ML-r²SCAN gives MgHf2N3 (No. 71) a formation energy from the elements of -1.75 eV/atom.
ML-r²SCAN predicts that FeBi2O4I (P63) has a static dielectric constant of 29.0.
ML-HSE predicts that melt-quenched amorphous TaAlOxNy (Ta:Al = 93:7, O:N = 81:19) (remark: a learned potential made the glass) has a predicted electronic gap counting tail states of 3.56 eV.
ML-r2SCAN+rVV10 with HSE06 band edges predicts that P2/c InNbO4(010) on P42/mnm MgF2(110) has a valence-band offset (InNbO4 minus MgF2) of 2.66 eV.
ML-r2SCAN+rVV10 with HSE06 band edges gives monolayer TiS3 on TiC(100) (remark: this method failed a lab check) an electron Schottky barrier of 0.24 eV.
ML-HSE06+SOC predicts that InP/AlAs0.4375Sb0.5625 on GaSb(001) (remark: this method failed a lab check) has a conduction-band offset (AlAs0.4375Sb0.5625 minus InP) of 0.66 eV.
ML-r²SCAN gives the Hf2ZrGe3 (120) surface (No. 62) a γ_surf of 1.31 J m⁻².
ML-r2SCAN+U and HSE06 predicts that CaMg4Ta2ZnO12 (P21/m) has an electronic dielectric constant of 4.01.